crystal  symmetry  method  energy of formation [eV per atom]
FeAlSi2N4F2  Cm  ML-r2SCAN+rVV10  -1.74